1. KRb2AuO2 (#58): ML-hybrid DFT (HSE06) estimated band gap 3.19 eV
2. Sr3Y2Al2In12Rh2 (#187): ML-DFT (r2SCAN) bulk modulus B 60 GPa
3. K2AlSbSe4 (#8): ML-DFT (r2SCAN) bulk modulus B 18.5 GPa
4. tetragonal Ga2AsP(100) [zincblende (110)]/cubic Si(100) heterostructure: ML-r2SCAN+rVV10 with HSE06 band edges band offset VBM(Ga2AsP) − VBM(Si) -0.13 eV